# Output of a DFT surrogate for real and hypothetical materials (not calculations)

intermetallic Zn2GaAl2 [C2/m] was studied in ML-r²SCAN, where its Drude plasma energy ħΩ_p equals 9.6 eV.

Ca6La6MgGa10Ag [Cmm2] was studied in ML-r²SCAN, where its Drude plasma energy ħΩ_p equals 1.9 eV.

Y16V8Ge6C3 [C2/m] was studied in ML-r²SCAN, where its Drude plasma energy ħΩ_p equals 1.1 eV.

Nb4C2BiS [P-6m2] was studied in ML-r²SCAN, where its Drude plasma energy ħΩ_p equals 4.9 eV.

La6Al2Po3S [C2/m] was studied in ML-r²SCAN+rVV10, where its Drude plasma energy ħΩ_p equals 1.9 eV.

Within ML-r²SCAN, BaTm6In2Ag2Os2 [C2/m] is found to have a Drude plasma energy ħΩ_p of 2.4 eV.

Within ML-r²SCAN, Pt2MgRhIn6 [P-3m1] is found to have a Drude plasma energy ħΩ_p of 5.5 eV.

K6Am7Ga7TcP11 [C2] was studied in ML-r²SCAN, where its Drude plasma energy ħΩ_p equals 0.9 eV.

Within ML-r²SCAN, Ho6GeSi2Se3 [C2/m] is found to have a Drude plasma energy ħΩ_p of 2.2 eV.

Within ML-r²SCAN, intermetallic Ir4BeGa3 [P4/mmm] is found to have a Drude plasma energy ħΩ_p of 5.5 eV.

Within ML-r²SCAN, from the Fermi surface, Sc3MgN [Pm-3m] is found to have a mean free-carrier plasma frequency ωpl of 1.6 eV.

the neodymium manganese cobalt boride NdMnCo3B [P6/mmm] was studied in ML-r²SCAN, where its Drude plasma energy ħΩ_p equals 2.6 eV.

Within ML-r²SCAN+rVV10, the yttrium bismuth antimonide Y3Bi2Sb [P-3m1] is found to have a Drude plasma energy ħΩ_p of 2.2 eV.

Within ML-r²SCAN, intermetallic Cr3Rh [P4/mmm] is found to have a Drude plasma energy ħΩ_p of 3.3 eV.

Within ML-r²SCAN, intermetallic ScZnCuPt [R-3m] is found to have a Drude plasma energy ħΩ_p of 4.9 eV.

La2PaAl4Re8Ir [P-62m] was studied in ML-r²SCAN, where its Drude plasma energy ħΩ_p equals 2.6 eV.

DyV2Co5Si2As2 [Cmcm] was studied in ML-r²SCAN, where its Drude plasma energy ħΩ_p equals 1.6 eV.

Within ML-r²SCAN, intermetallic MgRh2Sn4 [R-3m] is found to have a Drude plasma energy ħΩ_p of 5.2 eV.

intermetallic CaAu9Pd2 [I41/amd] was studied in ML-r²SCAN, where its Drude plasma energy ħΩ_p equals 4.5 eV.

Pr3NdN2O2 [Cm] was studied in ML-r²SCAN, where its Drude plasma energy ħΩ_p equals 4.6 eV.

intermetallic Sc3Pd2Bi4 [C2/m] was studied in ML-r²SCAN, where its Drude plasma energy ħΩ_p equals 2.7 eV.

Within ML-r²SCAN, CuNiMnS4 [R3m] is found to have a Drude plasma energy ħΩ_p of 2.3 eV.

Within ML-r²SCAN, intermetallic LaY3Ga4 [P4/mmm] is found to have a Drude plasma energy ħΩ_p of 3.6 eV.

Within ML-r²SCAN, Hf3Zr4Nb2Zn2Pt2 [P63/mmc] is found to have a Drude plasma energy ħΩ_p of 2.5 eV.

Within ML-r²SCAN, the indium gallium germanide In9Ga2Ge [P4/mmm] is found to have a Drude plasma energy ħΩ_p of 8.6 eV.

Within ML-r²SCAN, intermetallic Hf5Mg3 [Pmn21] is found to have a Drude plasma energy ħΩ_p of 2.3 eV.

Within ML-r²SCAN, Co5Ni4Pt4 [I4/m] is found to have a Drude plasma energy ħΩ_p of 4.8 eV.

the strontium scandium silicide SrSc5Si4 [Amm2] was studied in ML-r²SCAN, where its r2SCAN plasma frequency equals 1.9 eV.

Within ML-r²SCAN, the lithium lead platinum oxide LiPb2PtO6 [R3m] is found to have a Drude plasma energy ħΩ_p of 1.9 eV.

Within ML-r²SCAN, Ru2TiGa [P4/mmm] is found to have a Drude plasma energy ħΩ_p of 5.0 eV.

Within ML-r²SCAN+rVV10, Ba5P2 [C2/c] is found to have a Drude plasma energy ħΩ_p of 0.9 eV.

Within ML-r²SCAN, intermetallic Ti5Pt4 [I4/mmm] is found to have a Drude plasma energy ħΩ_p of 3.1 eV.